Ba2 La1 Si1 (R3m, #160) was studied in ML-r²SCAN+rVV10, where its estimated band gap equals 0.0 eV. Cd1 Se4 Y2 (P4/mnc, #128) was studied in ML-r2SCAN meta-GGA, where its shear modulus equals 21 GPa. Within ML-HSE06 hybrid DFT, a chlorine atom occupying an oxygen lattice site in Li8 O6 Pb1 (R-3, #148) (remark: further charges may be stable) is found to have a transition level above valence band (+1/0) of 3.4 eV. Within ML-r²SCAN+D4, At1 C2 In8 Lu1 (I4/mmm, #139) is found to have a bulk modulus of 52 GPa. Within ML-r2SCAN meta-GGA, the amorphous ZrO2–Ca3Pd interface (remark: a learned potential made the glass; this method failed a lab check) is found to have an effective work function of 3.5 eV. Within ML-r2SCAN meta-GGA, the (212) face of In2 Pd1 Sn1 (P4/mmm, #123) is found to have a work function of 4.2 eV. Within ML-r²SCAN+rVV10, the (110) surface of GeO2 (Pbcn) is found to have an ionization energy of 8.2 eV. LaSrIn2 (Cmmm) was studied in ML-r2SCAN meta-GGA, where its formation energy equals -0.6 eV/atom.